Estimates, from a fitted model

Columns: ML-estimated volume modulus [GPa]; ML-estimated shear modulus [GPa]; ML-estimated melting temperature [K]; ML-estimated atomic volume Ω [Å³]
Zr3TiSn2C2, 145 80 2200 16.92
CaVSiO5, 129 70 1700 11.18
NiFe2F6, 103 36 1300 11.74
Ba1.92Ca0.08CoF6, 58 30 1300 15.17
BaCa2S3, 55 35 2300 26.2
Cd0.8Be0.2Te, 45.4 17 1200 30.9
CrSi0.25Hf0.75F6, 55 29 1300 15.33
Ca1.94Sr0.06CoGe2O7, 94 26 1600 13.54
Ta3Te4, 56 33 1700 25.7
ZrAlZnB, 127 90 1700 14.45
Ga2Cu5Ge, 115 45 900 13.27
SrGe2N2O2 (R3c, #161), 92 49 1600 14.34
MgSe0.1S0.9, 74 51 1900 17.99
Ge2HfSe6, 26.4 16 1100 25.4
Li1.96Rb0.04S, 38.9 30 1500 16.10
SrGa2Se4 (strontium selenogallate), 34.5 21 1300 26.8
EuCo2Ni4Ge4, 131 62 1300 13.99
Sr2Ca2Cu3HgO8, 101 52 1600 13.66
YbIn7Pt2, 80 32 1100 22.6
ScRhO3, 212 90 1900 10.43
OsGe2 (osmium digermanide) (Pmmn, #59), 192 100 1500 15.57
NaTe2 (Pa-3, #205), 19.4 9 690 32.6
SrAs2O6, 114 61 1500 12.37
Lu0.2Er0.8VO4, 139 54 2000 13.12
NbSnS, 105 52 1500 19.62
TiAsO4, 78 50 1300 12.00
SrRuF6, 49.6 24 930 13.12
Tb2(CuCl)5, 46.6 19 990 20.1
H4SrNa0.32C3.68SO4, 27.2 13 680 11.30
CeC6, 139 100 2200 10.66
SbBr5, 7.8 4.5 320 36.6
Ca3C19O18, 35.2 15 760 13.16